Output of a DFT surrogate for real and hypothetical materials (not simulated directly)

Within ML-r2SCAN meta-GGA, ZnGeSiO5 [Pnnm] is found to have a predicted band gap of 3.60 eV. Within ML-r2SCAN+U+rVV10, Co7TaO12 [C2/m] is found to have a predicted band gap of 1.20 eV.